Estimates for ideal, clean interfaces

At the surrogate r2SCAN+rVV10 level, I4/mmm titanium trialuminide (001)/I4$_{1}$md niobium phosphide (001) shows an interfacial work of separation of 4.1 J/m2.
At the surrogate r2SCAN+rVV10 level, Fm-3m PbSe(110) on Fm-3m Mg2Si(110) shows an interfacial work of separation of 1.21 J/m2.
According to surrogate r2SCAN+rVV10, Pnma molybdenum digermanide (001)/Pbcn ditungsten carbide (101) has an interfacial work of separation of 4.54 J/m2.
According to surrogate r2SCAN+rVV10, I41md TaAs(103) on P41212 TeO2(110) (remark: this method failed a lab check: work of separation) has an interfacial work of separation of 0.99 J/m2.
At the surrogate r2SCAN+rVV10 level, Cmc2$_{1}$ disilicon dinitride oxide (010)/R$\bar{3}$m KNdTe$_{2}$(10$\bar{1}$4) shows an interfacial work of separation of 1.46 J/m2.
At the surrogate r2SCAN+rVV10 level, Pnma SrCaSi(001)/Cmc2$_{1}$ Mg$_{2}$PN$_{3}$(100) shows an interfacial work of separation of 0.96 J/m2.
At the surrogate r2SCAN+rVV10 level, I4/mmm indium(001)/P4$_{2}$/mnm iridium oxide (100) shows an interfacial work of separation of 2.32 J/m2.
At the surrogate r2SCAN+rVV10 level, Fddd TiGe2(111) on I4/mmm WSi2(110) shows an interfacial work of separation of 2.46 J/m2.
At the surrogate r2SCAN+rVV10 level, I4/mmm Mn2Au(001) on Pm-3m FeNi3(100) shows an interfacial work of separation of 4.3 J/m2.
According to surrogate r2SCAN+rVV10, P6$_{3}$/mmc scandium monotelluride (10$\bar{1}$1)/Pm$\bar{3}$m VTc(100) has an interfacial work of separation of 3.73 J/m2.
At the surrogate r2SCAN+rVV10 level, Pm$\bar{3}$m Ba$_{3}$SnO(100)/Immm Li$_{2}$PdO$_{2}$(001) (remark: this method failed a lab check: work of separation) shows an interfacial work of separation of 1.42 J/m2.
At the surrogate r2SCAN+rVV10 level, R$\bar{3}$c LaCuO$_{3}$(11$\bar{2}$0)/P4/mmm iron platinum (101) shows an interfacial work of separation of 2.46 J/m2.
At the surrogate r2SCAN+rVV10 level, Fm-3m BaO(100) on Fm-3m Rb2SnCl6(110) shows an interfacial work of separation of 0.22 J/m2.
According to surrogate r2SCAN+rVV10, P6$_{3}$/mmc lutetium(10$\bar{1}$0)/Im$\bar{3}$m tungsten(110) has an interfacial work of separation of 3.92 J/m2.
According to surrogate r2SCAN+rVV10, Pm-3m AuZn(100) on F-43m YPtSb(110) (remark: this method failed a lab check: work of separation) has an interfacial work of separation of 2.14 J/m2.
According to surrogate r2SCAN+rVV10, P2$_{1}$2$_{1}$2$_{1}$ silver metasilicate (010)/P2/c magnesium tungstate (010) has an interfacial work of separation of 0.81 J/m2.
According to surrogate r2SCAN+rVV10, P2$_{1}$/c hafnium oxide (10$\bar{1}$)/Fm$\bar{3}$m rubidium bromide (100) has an interfacial work of separation of 0.42 J/m2.
At the surrogate r2SCAN+rVV10 level, P6$_{3}$/mmc ruthenium(0001)/Im$\bar{3}$m sodium(111) shows an interfacial work of separation of 1.62 J/m2.
According to surrogate r2SCAN+rVV10, Ag(111) on BeAl2O4(100) (olivine structure) (remark: this method failed a lab check: a work of adhesion's change between two substrates) has an interfacial work of separation of 1.14 J/m2.
According to surrogate r2SCAN+rVV10, Fm-3m Ag(100) on I-4 ZnIn2Te4(100) (remark: this method failed a lab check: work of separation) has an interfacial work of separation of 0.77 J/m2.
According to surrogate r2SCAN+rVV10, Fd-3m Pd13Te3(111) on Cmcm TaB(001) has an interfacial work of separation of 4.51 J/m2.
At the surrogate r2SCAN+rVV10 level, Fm$\bar{3}$m scandium dodecaboride (111)/R$\bar{3}$c ferric oxide (0001) (remark: this method failed a lab check: work of separation) shows an interfacial work of separation of 2.38 J/m2.
At the surrogate r2SCAN+rVV10 level, P6$_{3}$/mmc zirconium(0001)/Fm$\bar{3}$m sodium fluoride (100) (remark: this method failed a lab check: work of separation) shows an interfacial work of separation of 0.55 J/m2.
At the surrogate r2SCAN+rVV10 level, R3c ZnSnO3(11-20) on P-4m2 Si3Ge(112) [diamond structure (110)] shows an interfacial work of separation of 2.95 J/m2.